ML estimates for materials that may not exist

When BaAlO(BO$_{3}$) (P$\bar{6}$) is calculated with ML-r²SCAN, the static dielectric constant is 8.
When BiSiF7 (P21) is calculated with ML-r²SCAN, the static dielectric constant is 11.
When Zr$_{6}$Nb$_{3}$Zn$_{6}$In$_{6}$N$_{23}$ (I$\bar{4}$) is calculated with ML-r²SCAN, the static dielectric constant is 18.
We ran ML-r2SCAN+U and HSE06 on ZnFeCoO$_{4}$ (C2/m) and found that its static dielectric constant is 12.